- amorphous La62Cr38 oxide: ML-r²SCAN with HSE06's shift (remark: a learned potential made the glass; this method failed a lab check) estimated Tauc gap 3.9 eV
- TaGeAsSe glass (atomic ratio Ta:Ge:As:Se = 4:36:17:43): ML-r²SCAN with HSE06's shift (remark: a learned potential made the glass; this method failed a lab check) estimated Tauc gap 1.0 eV
- Al–Sn–W–Ti–O glass (11.3 at.% Al, 11 at.% Sn, 6 at.% W, 5 at.% Ti and 66.8 at.% O): ML-r²SCAN with HSE06's shift (remark: a learned potential made the glass; this method failed a lab check) estimated Tauc gap 4.0 eV
- amorphous Mo58B34Al8 oxynitride with 20% N: ML-r²SCAN with HSE06's shift (remark: a learned potential made the glass; this method failed a lab check) estimated Tauc gap 3.5 eV
- Zr–Ta–Zn–Hf–O glass (20.8 at.% Zr, 5.1 at.% Ta, 4.8 at.% Zn, 3.4 at.% Hf and 65.9 at.% O): ML-r²SCAN with HSE06's shift (remark: a learned potential made the glass; this method failed a lab check) estimated Tauc gap 5.0 eV
- amorphous Al37Ta34W29 oxide: ML-r²SCAN with HSE06's shift (remark: a learned potential made the glass; this method failed a lab check) estimated Tauc gap 4.3 eV
- amorphous Al42B39Si19 oxynitride with 45% N: ML-r²SCAN with HSE06's shift (remark: a learned potential made the glass; this method failed a lab check) estimated Tauc gap 5.1 eV
- AgGeTeS glass (atomic ratio Ag:Ge:Te:S = 6:13:48:33): ML-r²SCAN with HSE06's shift (remark: a learned potential made the glass; this method failed a lab check) estimated Tauc gap 0.6 eV